ML estimates for possibly hypothetical materials (not calculations):

* a-Si₀.₇₁Sc₀.₂₉O₀.₉₃N₀.₆₂: an ML model of a learned potential mass density 2.98 g/cc
* a-SiO₂–TiO₂ (69 mol% SiO₂, 31 mol% TiO₂): an ML model of a learned potential mass density 2.55 g/cc